formula & symmetry & theory & remark & result \\
\hline
amorphous Si$_{29.1}$Al$_{11.9}$O$_{24.8}$N$_{34.2}$ & - & ML-r2SCAN+rVV10 & a learned potential made the glass & tensile modulus 188 GPa \\
K$_{2}$Fe(SeO$_{3}$)$_{2}$ & No. 166 & ML-r2SCAN0 & without LO-TO splitting & ω$_{max}$(Γ) 861 cm⁻¹ \\
NbNi$_{3}$/GaN(000$\bar{1}$) interface & - & ML-r²SCAN & - & γ$_{int}$ 1.93 J/m2 \\
MnCuAu$_{4}$ & No. 160 & ML-r²SCAN & - & plasma frequency 6.08 eV \\